Estimates, from a fitted model

# ML-estimated bulk modulus [gigapascals]
Hf4N: 150
B4 Dy2 Ni1: 153
P1 Pd1 Rh1: 191
As14 B2 Cs3 Fe12 Yb3: 56
Dy1 O2: 177
Al12 Rh1: 89
La1 Ni4 Pd1: 136
Fe1.48Mg0.52SiO4: 138
eta-Co3W3N: 365
In2 O7 Sb2: 163
W0.4Mo0.6S2: 54
cubic Cs2 F6 Se1 (space group No. 225): 13.7
Ce1 O4 Pd1: 170
HoHf3Fe8: 155
Al1 La1 S5 Sn1: 58
B2 Fe1 Hf2 Pt5: 255
La1 Ni4 Sb1: 122
Ag3 In3 Nb2 Ni4 O15: 152
monoclinic As1 Fe1 H3 O4 (space group No. 14): 40.9
I5 Pb2 Rb1: 12.1
Sr5Al2Bi6: 35.4
Co1 F8 Nb1: 18.4
Ni3Ge7: 124
RbEu(FeN)4: 89